Estimates, from a fitted model

Table. ML-estimated lattice thermal conductivity [W/(m K)].
Zn2Ga6O11 (Pnnm) 9.4
Nb3In0.95Cd0.05 6.5
IrGe3 (P42/mnm) 3.53
As4Be4Na2Sr 5.1
Ti0.1215Ta0.6885CoSb 2.79
CrMgP3Sr2 2.43
Nd11Ga4S22 1.56
CoSi0.92Ge0.08 7.0
CuPYb 5.0
As3Ru 10.8
Ta0.81Pt0.96Ni0.04Sb 3.63
Ba2.55Ca0.45SSe2 3.00
Cu0.0092Ag0.0008Bi2Se3 0.91
MnNb0.81Bi0.03Sb0.97 4.29
NSe (#166) 2.33
Sc2CoTe 5.9
Pt0.98Ir0.02Sb2 6.4
Nd0.85Fe3.8In0.2Sb12 1.17
B2Sb6Sr5 1.14
BiGeTe3 0.73
Fe0.17Zr0.99Hf0.01Se2 2.05
CdIn3Sb5Sn 2.95
PbBi1.81Sb0.19Te4 0.79
AuTe2V 1.78
LuNi0.79Co0.21Sb 3.84
Cu2GeMnTe4 2.60
K0.2Cs0.8ZnAs (#129) 1.42
As2Ca2Gd 2.96
LuMnSn 4.60
BaCeP4 2.04
TbS2 3.42
BeBr4K2 0.52